Surrogate-model predictions

## GaN, complex formed by a Cu interstitial defect and the Ga self-interstitial
ML-DFT-HSE06 results
remark: shallow levels aren't counted
transition level ε(+2/0) measured from the VBM: 2.7 eV

## monoclinic HfO2 [P21/c], interstitial Fe next to interstitial H
ML-estimated DFT-HSE06 results
remark: shallow levels aren't counted
transition level ε(+2/+1) measured from the VBM: 3.14 eV

## β-Ga2O3 [C2/m], Ti on Ga's site next to interstitial Ga
ML-predicted DFT-HSE06 results
remark: shallow levels aren't counted
transition level ε(+3/+1) measured from the VBM: 3.63 eV

## monoclinic ZrO2 [P21/c], Hf on Zr's site next to In on Zr's site
ML-estimated DFT-HSE06 results
remark: shallow levels aren't counted
transition level ε(+1/0) measured from the VBM: 0.41 eV